Machine-learning estimates, not calculations

Q: What does estimated hybrid DFT (HSE06) give for a vacancy–Si defect pair (VO–SiO) in monoclinic HfO2 (remark: shallow levels aren't counted)?
A: The transition level above valence band (+2/0) is 2.83 eV.